Surrogate-model predictions for real and hypothetical materials

## monoclinic Cr2NaK3O8
ML-r2SCAN+U and HSE06 results
elastic constant (C33): 65 GPa

## Si2MoNiB3 (Cmcm)
ML-DFT-r2SCAN results
elastic constant (C33): 468 GPa

## IrSrPSi2 (I4mm)
ML-DFT-r2SCAN results
elastic constant (C33): 191 GPa

## AgPtMg2Ca4 (R-3m)
ML-DFT-r2SCAN results
elastic constant (C33): 60 GPa

## Ba3AlN3 (C2/m)
ML-DFT-r2SCAN results
elastic constant (C33): 96 GPa

## SnAlSr2Se5 (Cmc21)
ML-r2SCAN+rVV10 results
elastic constant (C33): 56 GPa

## Sc2AgSi4Cu3 (P-4m2)
ML-DFT-r2SCAN results
elastic constant (C33): 189 GPa

## YAgIn5 (P4/mmm)
ML-DFT-r2SCAN results
elastic constant (C33): 85 GPa